BiRbSe2 (space group R-3m, No. 166)
functional: ML-r²SCAN+rVV10
isotopically pure average lattice thermal conductivity at room temperature (r2SCAN, BTE): 1.42 W/mK

I41/amd YVO4(100) on Fd-3m Si(110), fit 3
functional: ML-r²SCAN+rVV10 with HSE06 band edges
VBM of YVO4 relative to Si: -3.69 eV

crystalline Ti3Mo on top of amorphous HfO2
functional: ML-r2SCAN
remark: a learned potential made the glass; this method failed a lab check
WF_eff: 3.64 eV

Ca23Ge4SeO32 (space group Amm2)
functional: ML-r2SCAN
G: 61 GPa

(Nb2O5)0.399(TiO2)0.364(SnO2)0.238 glass
functional: ML-r²SCAN with HSE06's shift
remark: a learned potential made the glass; this method failed a lab check
estimated optical band gap (Tauc): 4.06 eV

CsTi2SbO6 (space group R3), O vacancy
functional: ML-r²SCAN with HSE06 band edges
remark: further charges may be stable
(-1/0) defect level above the top of the valence band: 3.16 eV

Li3FeGa2O6 (space group C2/m)
functional: ML-HSE06
E_f: -2.00 eV/atom

amorphous Nb60La26Ti14 oxide
functional: ML-r2SCAN
remark: a learned potential made the glass
ε(0): 23.9

monolayer ZrS2 on ZrSiSe
functional: ML-r²SCAN+rVV10
work of separation without relaxation: 0.26 J/m2

In0.25Al0.25Ga0.5As–SiGe (Ge content 96.875%) heterointerface on Si0.59Ge0.41(001)
functional: ML-HSE06 with spin–orbit coupling
remark: this method failed a lab check
CBM of Si0.03125Ge0.96875 relative to In0.25Al0.25Ga0.5As: 0.03 eV

Pt3Ir15Co2Ga12La6 (space group P4/mmm, No. 123)
functional: ML-r2SCAN
estimated band-gap energy: 0.00 eV

Pnma NdScO3(100)/R-3m SnSb2Te4(0001) junction
functional: ML-r²SCAN+rVV10
remark: this method failed a lab check
interface separation energy: 0.38 J/m2

a-SiO2/a-HfO2 heterostructure with a ternary oxide interlayer of 75 cation% U and 25 cation% Tb
functional: ML-r2SCAN
remark: a learned potential made the glass; this method failed a lab check; the HfO2 is largely crystalline
threshold voltage shift ΔV_th: -0.191 V

single-layer PtS2 on a Rh(100) electrode
functional: ML-r²SCAN+rVV10 with HSE06 band edges
remark: this method failed a lab check
electron Schottky barrier: 1.27 eV

InAlTi(210) surface (space group Pnma, No. 62)
functional: an ML model of the study of adsorption in HSE06 (starting from r²SCAN's structures)
nitrogen adsorption energy calculated with the HSE06 hybrid functional: -1.76 eV

RuMo2Se4 (space group P1), (100) surface
functional: ML-r²SCAN+rVV10
specific surface energy: 0.50 J/m2